According to ML-r2SCAN+U, CsPuVO6 (I213) has an estimated band gap of 1.5 eV.

At the ML-RPBE level, a (21-31)-oriented intermetallic Li7InBi13 surface (#146) shows an adsorption energy of N by RPBE of 0.9 eV.

At the ML-r2SCAN level, KGd4Ag3Br8 (P21/m) shows a shear modulus of 8 GPa.

At the ML-r2SCAN level, BaCaGa4O8 (barium calcium gallium oxide) (#4) shows a static dielectric constant of 11.

According to ML-r2SCAN, SrRu2O6 (strontium ruthenium oxide) (#13) (temperature: 300) has a mean lattice thermal conductivity with one isotope of each element at 300 K by the Boltzmann equation in r2SCAN of 5 W/(m K).

According to ML-r2SCAN+rVV10, K3Sr5Cu2Hg3As6Au3 (#160) has a formation energy of -0.8 eV/atom.

According to ML-r2SCAN+rVV10, melt-quenched amorphous 84.7SiO2·5.8In2O3·9.5HfO2 (remark: a learned potential made the glass) has a density of 3.2 g/cm³.

According to ML-HSE06, KNa5Br6 (potassium sodium bromide) (#12) has an estimated band gap of 5.5 eV.

At the ML-r2SCAN+rVV10 level, TiS2Se6 (#146) (at 300 K) shows an isotopically pure lattice thermal conductivity of 1.7 W/(m K).

At the ML-r2SCAN+rVV10 with HSE06 band edges level, F-43m ZnTe(110) on Pnma BaH2(001) shows a valence offset (film less substrate) of 1.4 eV.

At the ML-r2SCAN+rVV10 with HSE06 band edges level, Pm-3m ThRh3(100) on Pnnm Bi2O2S(021) (remark: this method failed a lab check) shows an electron barrier of -0.4 eV.

At the ML-HSE06 level, Ca18Ga18TeSe17S27 (#156) shows an estimated band gap of 1.4 eV.